Task: estimate the ML-r2SCAN+rVV10 result for Rb2TeSeS3 (space group C2/m, no. 12).
Answer: mean electron effective mass 0.60 electron masses

Task: estimate the ML-r2SCAN+rVV10 result for indium lanthanum neptunium selenide (In2LaNpSe4) (space group P2/m, no. 10).
Answer: mean electron effective mass 2.14 electron masses

Q: What does ML-r2SCAN+rVV10 give for potassium thioarsenite (space group C2/m, no. 12)?
A: The mean electron effective mass is 1.54 electron masses.

Q: What does ML-r2SCAN+rVV10 give for Ba9As4S15 (space group R3m, no. 160)?
A: The mean electron effective mass is 1.28 electron masses.

Q: What does ML-DFT-r2SCAN give for Sc6Mg3Hf3P8N4 (space group P1, no. 1)?
A: The mean electron effective mass is 0.45 electron masses.

Q: What does ML-r2SCAN+rVV10 give for cesium zinc selenide (Cs2Zn3Se4) (space group Ibam, no. 72)?
A: The mean electron effective mass is 0.239 electron masses.

Q: What does ML-r2SCAN+rVV10 give for C6H13InO3 (space group P1, no. 1)?
A: The mean electron effective mass is 2.22 electron masses.

Task: estimate the ML-r2SCAN+rVV10 result for guanidinium tribromocadmate (space group C2/c, no. 15).
Answer: mean electron effective mass 0.49 electron masses

Task: estimate the ML-r2SCAN+rVV10 result for scandium aluminum telluride (ScAl3Te6) (space group P-31c, no. 163).
Answer: mean electron effective mass 1.17 electron masses

Task: estimate the ML-DFT-r2SCAN result for actinium neptunium nitride (AcNpN3) (space group R-3c, no. 167).
Answer: mean electron effective mass 1.19 electron masses

Task: estimate the ML-DFT-r2SCAN result for V10In3Ga2Fe5O40 (space group Pmmm).
Answer: mean electron effective mass 14.1 electron masses

Q: What does ML-DFT-r2SCAN give for Sr3SeO6 (space group P21/c)?
A: The mean electron effective mass is 0.69 electron masses.